Estimated by a model fitted to DFT

When the B1 magnesium oxide (100)/marcasite-type osmium diantimonide (101) interface is calculated with estimated r2SCAN+rVV10, the W_sep is 0.6 J/m2.
When the tetragonal Mo5Ge3(100)/rock-salt ThGe(100) interface is calculated with estimated r2SCAN+rVV10, the W_sep is 2.1 J/m2.
We ran estimated r2SCAN+rVV10 on the cubic iridium(111)/cubic perovskite potassium magnesium hydride (110) interface (remark: this method failed a lab check: work of separation) and found that its W_sep is 2.1 J/m2.
We ran estimated r2SCAN+rVV10 on Fm-3m Ag(111) on Pm-3m NbIr3(100) and found that its W_sep is 3.4 J/m2.
We ran estimated r2SCAN+rVV10 on Fm-3m LaMg3(110) on Fm-3m Au(110) and found that its W_sep is 3.3 J/m2.
We ran estimated r2SCAN+rVV10 on I4/mcm TlInTe2(110) on I-42d CuInSe2(101) and found that its W_sep is 0.5 J/m2.
When the rhombohedral B13C2(0001)/hexagonal perovskite Ba5Nb4O15(0001) interface is calculated with estimated r2SCAN+rVV10 (remark: this method failed a lab check: work of separation), the W_sep is 3.2 J/m2.
We ran estimated r2SCAN+rVV10 on the cubic perovskite strontium manganite (100)/tetragonal thulium oxyiodide (001) interface and found that its W_sep is 0.5 J/m2.
When the cubic trimolybdenum silicide (111)/D019 trititanium aluminide (0001) interface is calculated with estimated r2SCAN+rVV10, the W_sep is 4.2 J/m2.
We ran estimated r2SCAN+rVV10 on the D8m pentavanadium trisilicide (100)/β-TeO3(10-11) interface (remark: this method failed a lab check: work of separation) and found that its W_sep is 7 J/m2.
When vanadium(110) in contact with lead(II) oxide (001) (litharge structure) is calculated with estimated r2SCAN+rVV10 (remark: this method failed a lab check: a work of adhesion's change between two substrates), the W_sep is 0.9 J/m2.
When the body-centered cubic vanadium(110)/body-centered cubic lithium(100) interface is calculated with estimated r2SCAN+rVV10, the W_sep is 2 J/m2.
When the Pu2C3-type yttrium sesquicarbide (100)/cubic silicon(100) interface is calculated with estimated r2SCAN+rVV10 (remark: this method failed a lab check: work of separation), the W_sep is 2.5 J/m2.
When the CsCl-type HoMg(100)/cubic SrPd2(100) interface is calculated with estimated r2SCAN+rVV10, the W_sep is 2.9 J/m2.
When Immm Nb3B4(101) on R-3m YOF(0001) is calculated with estimated r2SCAN+rVV10 (remark: this method failed a lab check: work of separation), the W_sep is 1 J/m2.
When the trigonal tantalum hemicarbide (0001)/orthorhombic Ag2BaSnSe4(010) interface is calculated with estimated r2SCAN+rVV10 (remark: this method failed a lab check: work of separation), the W_sep is 2.5 J/m2.
We ran estimated r2SCAN+rVV10 on Im-3m Nb(100) on Pn-3m Ag2O(100) (remark: this method failed a lab check: work of separation) and found that its W_sep is 5.7 J/m2.
When the hexagonal BaAg5(11-21)/orthorhombic Nb3B4(001) interface is calculated with estimated r2SCAN+rVV10, the W_sep is 2.5 J/m2.
We ran estimated r2SCAN+rVV10 on I4/mcm CoSn2(100) on Fm-3m Al(100) and found that its W_sep is 1.4 J/m2.
When the cubic lanthanum tristannide (110)/cubic cadmium fluoride (111) interface is calculated with estimated r2SCAN+rVV10 (remark: this method failed a lab check: work of separation), the W_sep is 1.3 J/m2.
When the cubic ruthenium aluminide (110)/tetragonal germanium dioxide (110) interface is calculated with estimated r2SCAN+rVV10 (remark: this method failed a lab check: work of separation), the W_sep is 1.4 J/m2.
When the hexagonal AuSn(0001)/trigonal BaMg2Bi2(0001) interface is calculated with estimated r2SCAN+rVV10 (remark: this method failed a lab check: work of separation), the W_sep is 1.5 J/m2.
When the hexagonal SrAg5(0001)/CaCu5-type YCo5(10-10) interface is calculated with estimated r2SCAN+rVV10, the W_sep is 2.8 J/m2.
When the hexagonal tantalum diboride (0001)/corundum-type chromia(01-12) interface is calculated with estimated r2SCAN+rVV10 (remark: this method failed a lab check: work of separation), the W_sep is 3.3 J/m2.
We ran estimated r2SCAN+rVV10 on Cmcm TiSi2(001) on Pnma Ni2Si(101) and found that its W_sep is 3.5 J/m2.
When the cubic HfW2(110)/hexagonal aluminum nitride (11-20) interface is calculated with estimated r2SCAN+rVV10 (remark: this method failed a lab check: work of separation), the W_sep is 2.8 J/m2.
When I4/mcm Ta2Ni(110) on P42/mnm CoGa3(111) is calculated with estimated r2SCAN+rVV10, the W_sep is 4.1 J/m2.
We ran estimated r2SCAN+rVV10 on P63/mmc Co(10-11) on P3121 GaPO4(10-12) (remark: this method failed a lab check: work of separation) and found that its W_sep is 1.6 J/m2.
When the cubic niobium nitride (100)/cubic cobalt aluminide (110) interface is calculated with estimated r2SCAN+rVV10, the W_sep is 2.6 J/m2.
When Cmcm NiB(010) on P6/mmm ZrB2(10-11) is calculated with estimated r2SCAN+rVV10, the W_sep is 3.3 J/m2.
We ran estimated r2SCAN+rVV10 on the monoclinic Ir4Si5(001)/rhombohedral PdCoO2(01-12) interface and found that its W_sep is 2.9 J/m2.
We ran estimated r2SCAN+rVV10 on the rhombohedral antimony triiodide (0001)/tetragonal lead titanate (100) interface and found that its W_sep is 0.4 J/m2.